Estimates, from a fitted model

compound | ML-estimated volume per atom [Å³]
Na2TeBr6: 32.0
AsAlSb2O8: 13.29
H₅PbSc₂SIN₆ (space group P2₁/c, no. 14): 14.19
Ca₅Ce₈Co₄O₂₁: 13.59
BaEr₂CoS₅: 22.0
As₄Ba₂GeS₁₀: 25.3
Lu₂NiIrO₆: 11.14
Nd₄Cr₅Ti₄N₂₂: 11.83